Estimates from a network trained on simulations for materials that may not exist (not first-principles results).

NdOsP$_3$ (space group I4mm) | ML-r²SCAN (remark: without LO-TO splitting) | top zone-centre optical mode 424 cm⁻¹
Ca$_3$Ta$_2$Ti$_4$Ge$_6$B$_3$ (space group Pmmm) | ML-r²SCAN | estimated electronic band gap 0.00 eV
Cu$_4$O(PO$_4$)$_2$ (space group P-1), (010) facet | ML-r2SCAN+rVV10 | VBM depth below vacuum 6.93 eV
Pd(110)–monolayer BiOBr interface | ML-r2SCAN+rVV10 with HSE06 band edges (remark: this method failed a lab check) | Schottky barrier to the conduction band -0.22 eV
Ca$_3$Zn$_4$O$_4$ (space group Immm) | ML-r²SCAN | Drude plasma energy ħΩ_p 3.82 eV
Sr$_3$Ca$_3$ZnSn (space group R-3) | ML-r²SCAN | E$_f$ -0.27 eV/atom
LiGaSbS (space group Cmcm) | ML-r2SCAN+rVV10 | E$_f$ -0.74 eV/atom
Pr$_3$Sm$_2$Co$_9$Ni$_7$ (space group Pnma) | ML-r²SCAN | intrinsic resistivity at 300 K 66 μΩ·cm